Q: What does ML-r2SCAN meta-GGA give for Rb3NaRu2O8 (P-3m1)?
A: The rigidity modulus is 15.8 GPa.